Compound; Space group; Functional; Remark; ω_max(Γ) [cm⁻¹]
SrCuGe4O10; P4/ncc; ML-r2SCAN; without LO-TO splitting; 961
Cs8Mo4Br3Cl21; C2/m; ML-r2SCAN+U+rVV10; without LO-TO splitting; 351
CuGeF6; P-1; ML-r2SCAN; without LO-TO splitting; 655
LaGd3V4O16; P-1; ML-r2SCAN; without LO-TO splitting; 920
CoNb2O6; C2/m; ML-HSE06; without LO-TO splitting; 868
MgMnFe4O8; R3m; ML-r2SCAN+U; without LO-TO splitting; 676
Li3YGeO5; Pna21; ML-r2SCAN; without LO-TO splitting; 804
BeFeGaO4; Imma; ML-r2SCAN+U; without LO-TO splitting; 795
SrPdSO6; P312; ML-r2SCAN; without LO-TO splitting; 837
BaNi(CO3)2; P21/m; ML-r2SCAN; without LO-TO splitting; 1540
MnSc2O4; Fd-3m; ML-r2SCAN; without LO-TO splitting; 624
AcO(O2); C2/m; ML-r2SCAN+rVV10; without LO-TO splitting; 1209
Pb2ScSbO6; Pa-3; ML-r2SCANh; without LO-TO splitting; 762
C16H16ClNO3; P21; ML-r2SCAN; without LO-TO splitting; 3154
Na4Te3Ru2O15; Cmc21; ML-r2SCAN+U; without LO-TO splitting; 797
CaMg3SiN4; I41/a; ML-r2SCANh; without LO-TO splitting; 900
TeO3; Pc; ML-r2SCAN; without LO-TO splitting; 868
Ca(TeCN)Cl; P-1; ML-r2SCAN; without LO-TO splitting; 2222
Gd5Co3W2O2F8; C2/c; ML-PBEsol+U; without LO-TO splitting; 560
SrCaCd6Te8; P-1; ML-r2SCAN+rVV10; without LO-TO splitting; 194
LiEuZrAg10Sn13Ir; P-1; ML-r2SCAN; without LO-TO splitting; 214
FePd4Au5; C2/m; ML-r2SCAN; without LO-TO splitting; 204
MnFeMo2O8; R32; ML-r2SCAN+U; without LO-TO splitting; 914
TiTaIrO6; P-421m; ML-r2SCAN; without LO-TO splitting; 828